| Formula | Space group | Theory | Reflectance at the dip minimum [%] |
|---|---|---|---|
| ZrTi4Rh2Au5 | Pmmm | ML-r2SCAN | 47 |